# Estimates from a network trained on simulations for real and hypothetical materials

Sb2Al4O11 in C2/c
functional: ML-r2SCAN
electronic dielectric permittivity εel (r2SCAN meta-GGA): 3.33

Ag2Zn3F8 in No. 12
functional: ML-r2SCAN
high-frequency dielectric constant: 2.51

Li3ScI6 in P31m
functional: ML-r2SCAN
electronic dielectric permittivity εel (r2SCAN meta-GGA): 4.02

Ca2P2S6 in No. 12
functional: ML-HSE06+D3
high-frequency dielectric constant: 4.54